Calculated results with some random noise added

{"compound": "α-Al2O3", "system": "nearest-neighbor Y_{Al}–La_{Al} pair", "method": "approximate HSE06", "remark": "some electrons of La_Al–Y_Al(-2) may be the host's own", "transition level above valence band (-1/-2) [eV]": 7.98}
{"compound": "HfO2", "space_group": "Pca21", "system": "N on O's site next to Sr on Hf's site", "method": "approximate HSE06", "binding energy (positive if they attract) (Fermi level at mid-gap) [eV]": -0.48}
{"compound": "bixbyite In2O3", "system": "nearest-neighbor Si_{In}–Mg_{In} pair", "method": "approximate HSE06", "remark": "the host may rearrange around Mg_In–Si_In(+2); the host may rearrange around Mg_In(+1)", "binding energy (positive if they attract) (Mg_In(+1) + Si_In(+1) → Mg_In–Si_In(+2)) [eV]": 1.02}
{"compound": "quartz (SiO2)", "space_group": "P3221, trigonal", "system": "nearest-neighbor S_{O}–C_{Si} pair", "method": "approximate HSE06", "remark": "C_Si–S_O can rearrange into a lower defect", "binding energy (positive if they attract) (between neutral defects) [eV]": 0.96}
{"compound": "wurtzite GaN", "system": "nearest-neighbor Mn_{Ga}–B_{Ga} pair", "method": "approximate HSE06", "binding energy (positive if they attract) (B_Ga(0) + Mn_Ga(+2) → B_Ga–Mn_Ga(+2)) [eV]": 0.26}
{"compound": "ordered Hf0.5Zr0.5O2", "space_group": "Pc, monoclinic", "system": "nearest-neighbor H_{i}–W_{Hf} pair, ordered alloy", "method": "approximate HSE06", "binding energy (positive if they attract) (W_Hf(+1) + H_i(+1) → W_Hf–H_i(+2)) [eV]": -0.43}
{"compound": "hexagonal BN", "system": "nearest-neighbor Vac_{B}–C_{B} pair", "method": "approximate HSE06", "remark": "v_B(-3) may not be converged; v_B can rearrange into a lower defect", "binding energy (positive if they attract) (Fermi level at the conduction band's bottom) [eV]": 1.71}
{"compound": "monoclinic Ga2O3", "system": "nearest-neighbor S_{O}–Be_{Ga} pair", "method": "approximate HSE06", "binding energy (positive if they attract) (Fermi level at the conduction band's bottom) [eV]": 0.16}
{"compound": "MgO", "space_group": "Fm-3m, cubic", "system": "nearest-neighbor Ti_{Mg}–Sc_{Mg} pair", "method": "approximate HSE06", "binding energy (positive if they attract) (Sc_Mg(0) + Ti_Mg(0) → Sc_Mg–Ti_Mg(0)) [eV]": 0.75}
{"compound": "4H-SiC", "system": "nearest-neighbor O_{i}–Ge_{Si} pair", "method": "approximate HSE06", "transition level above valence band (0/-2) [eV]": 2.3}